Compound & Space group & Theory & Estimated band gap [eV] \\
\hline
Zr$_{4}$SnPb$_{3}$W$_{4}$Se$_{24}$ & P2, no. 3 & ML-r2SCAN+rVV10 & 0.13 \\